Calculated results with some random noise added

monoclinic hafnium dioxide, W–Ba complex (W_{Hf}–Ba_{Hf})
functional: approximate DFT-HSE06
remark: the host may rearrange around Ba_Hf–W_Hf(+3); the host may rearrange around Ba_Hf(+1); a lower state of Ba_Hf(+1) may be missing
binding energy for Ba_{Hf}^{•} + W_{Hf}^{••} ⇌ (Ba_{Hf}-W_{Hf})^{•••} (energy cost of separating the pair): -0.27 eV

zinc-blende AlAs (F-43m), Te on As's site next to interstitial H
functional: approximate DFT-HSE06
binding energy for Fermi level at the conduction band minimum (energy cost of separating the pair): 0.03 eV

cubic scandium(III) oxide (Ia-3), Si–N complex (Si_{Sc}–N_{O})
functional: approximate DFT-HSE06
binding energy for N_{O}^{×} + Si_{Sc}^{•} ⇌ (N_{O}-Si_{Sc})^{•} (energy cost of separating the pair): 0.13 eV

α-quartz silicon dioxide (P3221), Sn–Hf complex (Sn_{Si}–Hf_{Si})
functional: approximate DFT-HSE06
binding energy for neutral pair from neutral constituents (energy cost of separating the pair): -0.34 eV